Source of all values: a machine-learned model estimating the named method's output, not calculations or measurements. Some random noise has been added.

If ML-r2SCAN+rVV10 is used for Cu(111) on monoclinic tungsten trioxide-type WO3(010) with O at a coverage of 0.50 ML between them (remark: this method failed a lab check: a work of adhesion's change between two substrates), the resulting relaxed work of separation (cost per unit area of detaching the film, with the impurity on the more favourable face) is about 0.4 J/m².
At the ML-r2SCAN+rVV10 level, the relaxed work of separation for Au(111) on Ti-ended PbTiO3(100) (tetragonal perovskite structure) with an amount of Mg equivalent to 1/3 ML between them (remark: this method failed a lab check: a work of adhesion's change between two substrates) is about 2.21 J/m².
With the ML-HSE06 functional, the defect-defect binding energy for the 1NN complex of S occupying one Si site with a single Fe atom replacing Ge in SiGe, ordered as zinc blende (the real alloy is random) (remark: all defects neutral) works out to 2.29 eV.
Question: For substitutional Y with substitutional Re on the Ge site as its nearest neighbour in Ge (Fd-3m) (remark: all defects neutral), what is the binding energy in ML-HSE06? Answer: 1.4 eV.
The pairing energy (isolated neutral defects minus neutral pair, positive if bound) that ML-HSE06 assigns to the first-neighbour pair formed by the Ni adatom and one N atom in place of a host Mo atom in monolayer MoTe2 is 2.9 eV.
When an extra Cr atom between lattice sites and Na occupying one Ge site on neighbouring sites in quartz-type GeO2 is treated with ML-HSE06, the neutral-pair binding energy (positive when the pair is more stable than its separate neutral parts) is 9.35 eV.
Evaluating the binding energy (separated minus paired, all defects neutral) for one N atom in place of a host Si atom and one Co atom in an interstitial position on neighbouring sites in SiGe with ML-HSE06 gives 1.5 eV.
The short answer is that the ML-r2SCAN+rVV10 work of adhesion (energy per area to part the interface into relaxed surfaces, leaving the impurity where the energy is lower) for Cu(001) deposited over Mg at a coverage of 0.62 ML on anti-anatase-type Mo2N(001) (remark: this method has passed no lab check, and failed one on pairs that react) is 2.60 J/m².
The predicted interface segregation energy (referenced to the dopant inside the semiconductor, negative if the best interface site attracts it) for the ZrGe2/Ge(110) heterointerface hosting the Sn-on-Ge substitution (remark: an idealized interface), using ML-r2SCAN, is about -0.08 eV.
